Machine-learning estimates, not calculations

We ran ML-r2SCAN on Zr on Rh moving with a neighbouring V_Rh in Rh in Fm-3m (fcc) and found that its diffusion barrier is 1.93 eV.
We ran ML-estimated r2SCAN on Cu_N–V_N pair in TaN (WC-type) and found that its rate-limiting migration barrier is 4.73 eV.
When migration of interstitial Nb in SiC in P63mc (4H, charge +4) is calculated with ML-estimated HSE06, the energy barrier for diffusion (excluding formation) is 2.32 eV.
When vacancy-mediated tungsten diffusion in C in Fd-3m (diamond-cubic, on C's site, paired with a vacancy of C, charge 0) is calculated with surrogate r2SCAN, the energy barrier for diffusion (excluding formation) is 8.72 eV.
We ran surrogate r2SCAN on K on Ag moving with a neighbouring V_Ag in Ag (fcc) and found that its kinetic barrier to long-range diffusion is 1.12 eV.
We ran ML-estimated r2SCAN on the interstitial Sn atom with charge 0 in YOF (rhombohedral) and found that its rate-limiting migration barrier is 1.47 eV.
We ran surrogate HSE06 on Mo on the Sn site paired with a Sn vacancy carrying total charge -2 in SnO2 (rutile) and found that its migration barrier is 3.86 eV.
When the +1 state of Ru on interstitial sites in monoclinic HfO2 is calculated with estimated r2SCAN, the migration barrier is 3.11 eV.
When diffusing Ag interstitials in the +1 charge state in tetragonal ZrO2 is calculated with ML-predicted r2SCAN, the long-range migration barrier is 1.63 eV.
When interstitial Ga diffusion in CaF2 in Fm-3m (fluorite-type, charge +1) is calculated with estimated HSE06, the migration energy is 1.07 eV.
We ran estimated r2SCAN on Ti_Mg–V_Mg pair with charge -2 in MgO in Fm-3m (rock-salt) and found that its hopping barrier for long-range diffusion is 2.46 eV.
We ran ML-HSE06 on S_int(0) in zinc-blende AlAs and found that its energy barrier for diffusion (excluding formation) is 1.19 eV.
We ran surrogate HSE06 on the interstitial W atom, q = +2 in Sc2O3 in Ia-3 (bixbyite) and found that its migration barrier is 2.4 eV.
When Sb interstitial in charge state +1 in AlN (wurtzite) is calculated with surrogate r2SCAN, the rate-limiting migration barrier is 1.59 eV.
When vacancy-mediated vanadium diffusion on the silicon sublattice in diamond-cubic Si in Fd-3m, no. 227 (+2 charge state) is calculated with ML-r2SCAN, the migration barrier is 1.77 eV.
We ran ML-r2SCAN on interstitial Ni with charge +2 in ZnS in F-43m (zinc-blende) and found that its diffusion barrier is 0.74 eV.
We ran surrogate r2SCAN on Ru on interstitial sites carrying total charge +1 in rhombohedral LiTaO3 and found that its energy barrier for diffusion (excluding formation) is 1.94 eV.
We ran estimated HSE06 on interstitial vanadium diffusion in zinc telluride (neutral charge state) and found that its migration barrier is 0.72 eV.
When interstitial Sb diffusion in BeO in P63mc (wurtzite, charge +1) is calculated with estimated r2SCAN, the migration barrier is 1.61 eV.
When the -3 state of the Sb_Ga-V_Ga pair in β-Ga2O3 is calculated with ML-r2SCAN, the rate-limiting migration barrier is 2.59 eV.